According to ML-DFT (r2SCAN), intermetallic Hf4Mg14Ga3Cu2 (P4/n) has a shear modulus of 38 GPa. According to ML-r2SCAN+rVV10, the Sc (10-10)/h-BN monolayer contact has a unrelaxed work of separation of 1.2 J/m². According to ML-r2SCAN+rVV10 on a learned potential's paths, Ag_i diffusion in AgAl3As2Se2 (P-4m2) (ion charge: 1, path: the easiest) has a migration barrier of 0.1 eV. At the ML-DFT (r2SCAN) level, non-crystalline Al0.55Si0.45O0.92N0.54 (remark: a learned potential made the glass) shows a formation energy of -2.3 eV/atom. According to ML-HSE06 + SOC, the GaSb/InAsSb (Sb fraction 0.5) heterojunction on a (001) InP substrate (remark: this method failed a lab check) has an electron barrier from the first layer into the second of -0.7 eV. According to ML-r2SCAN+rVV10, Cr(110) on CoSi(110) (FeSi structure) (remark: this method failed a lab check) has a work of separation of 4.0 J/m². According to ML-DFT (r2SCAN), C and N on each other's sites in Al2(CN2)3 (R-3c) (charge: 0) has an energy to exchange two nearby atoms of 2.8 eV. At the ML-r2SCAN+rVV10 with HSE06 band edges level, the HfW2 (111)/CaZrO3 (100) interface, coincidence cell 2 (remark: this method failed a lab check) shows an electron barrier of 1.1 eV. At the ML-DFT (r2SCAN) level, a (0001) slab of intermetallic VIr3 (P6_3/mmc) shows a work function of 5.3 eV. According to ML-r2SCAN with HSE06 band edges, interstitial Ca in Sr3Ca4Al2O10 (R-3) (in the growth that favours it most) (remark: further charges may be stable) has a formation energy with Fermi level in mid gap of 1.8 eV. According to ML-r2SCAN+rVV10 with HSE06 band edges, the Co (0001)/BaF2 (110) interface has an electron barrier of 3.6 eV. According to ML-r2SCAN+rVV10, non-crystalline Y2O3/B2O3-doped SiO2 (7.7 mol% Y2O3 and 2.2 mol% B2O3) (remark: a learned potential made the glass) has a formation energy of -3.1 eV/atom.